Estimated by a model fitted to DFT

| Compound | Theory | Work of separation [J m-2] |
|---|---|---|
| ZrB2(11-20) [P6/mmm] deposited on YbHg(110) [Pm-3m] | ML-predicted r²SCAN+rVV10 | 2.36 |